README: all listed values are machine-learned estimates of what the stated method would give and should not be cited as calculations or measurements. Some random noise has been added.

System: an interstitial Li atom as a nearest neighbour of the Na_i defect in SiGe (F-43m); functional: ML-HSE06; binding energy (cost of moving the two defects far apart, all species neutral): 1.15 eV.
The ML-HSE06 value of the neutral-state binding energy for the nearest-neighbour configuration of substitutional Bi on the Ge site and the N-on-Si substitution in SiGe, ordered as zinc blende (the real alloy is random) is about 1.4 eV.
Estimated total neutral-cluster binding energy for the vacancy-centred BeAsV cluster in germanium (ML-HSE06): about 2.4 eV.
For interstitial Ta added to the vacancy-centred Mg3V cluster in Ge, the interstitial binding energy (relative to the existing neutral cluster and a distant neutral interstitial, positive if bound) at the ML-HSE06 level of theory is 2.7 eV.
The ML-HSE06 number for the complex binding energy (sum of the two neutral formation energies minus that of the neutral pair) of substitutional Li and an extra Zr atom between lattice sites side by side in silicon is about 2.9 eV.
The complex binding energy (sum of the two neutral formation energies minus that of the neutral pair) for Nb on the Ge sublattice with O at an interstitial site as its nearest neighbour in Ge (Fd-3m), according to ML-HSE06, is 1.7 eV.
With ML-HSE06, the pair binding energy (energy of the isolated neutral defects minus that of the neutral pair) for the 1NN complex of a single Cr interstitial with an extra Mo atom between lattice sites in Si is 1.0 eV.
ML-HSE06 | an interstitial C atom trapped by the Sn2V complex in germanium | trap binding energy (last interstitial only, all species neutral, positive if trapped) | about 4.2 eV
Our ML-HSE06 estimate of the interstitial trapping energy for a vacant site bordered by two As in substitutional positions in silicon after capturing one Zn atom in an interstitial position (remark: all defects neutral) is 4.7 eV.
